Surrogate-model predictions

Q: What does surrogate HSE06 hybrid DFT give for the Al-B pair (Al_Hf–B_Hf) in polar orthorhombic hafnium oxide (Pca2_1)?
A: The pair binding energy (Al_Hf (q = 0) + B_Hf (q = +1) -> (Al_Hf–B_Hf) (q = +1), energy released on pairing) is 1.33 eV.